Machine-learning estimates, not calculations

* vanadium nitride (100) (Fm-3m)/CuAu3(111) (Pm-3m) junction: ML-estimated r²SCAN+rVV10 work of separation 1.48 J/m²
* Ba2Bi2O5(10-1) (P2_1/c)/lead selenide (111) (Fm-3m) junction: ML-estimated r²SCAN+rVV10 work of separation 0.71 J/m²